crystal  space group  system  method  remark  result
Ru5B2Sb  I4/mcm  -  ML-r²SCAN  -  bulk modulus B 267 GPa
ordered Zr0.75Ti0.25O2  I-42m  H_i center  ML-HSE06  further charges may be stable  (0/-1) thermodynamic transition level above the valence band edge 4.39 eV
B12H12C7N2O20  P2  -  ML-r²SCAN  -  enthalpy of formation -1.50 eV per atom
Sr2Rh3Ir  R-3m  (01-18) surface plane  ML-RPBE  -  adsorption energy of atomic carbon at the GGA-RPBE level 1.13 eV